Estimates, from a fitted model

The ML-estimated bulk modulus of Ca2Cr17 is 120 gigapascals.